{"compound": "melt-quenched amorphous CoNiSe (atomic ratio Co:Ni:Se = 48:21:31)", "method": "ML-r2SCAN meta-GGA", "remark": "a learned potential made the glass", "ΔE_f [eV per atom]": -0.07}